Estimates for ideal, clean interfaces

ML-predicted r²SCAN+rVV10 run on Im3̄m tungsten(110) on C2/c Y₂MoO₆(110) (remark: this method failed a lab check: work of separation) finished: interface separation energy = 2.07 J/m2